Estimates for ideal, clean interfaces

* HoRh(110)/Cu<sub>3</sub>Al(100) stack: ML-estimated r2SCAN+rVV10 work of separation 2.91 J/m²
* Tc(10-10)/Cr(110) stack: ML-estimated r2SCAN+rVV10 work of separation 4.8 J/m²
* TiSi<sub>2</sub>(010) (Cmcm)/La<sub>3</sub>TaO<sub>7</sub>(100) stack: ML-estimated r2SCAN+rVV10 (remark: this method failed a lab check: work of separation) work of separation 1.56 J/m²
* AgYTe<sub>2</sub>(001)/RbCl(100) stack: ML-estimated r2SCAN+rVV10 work of separation 0.31 J/m²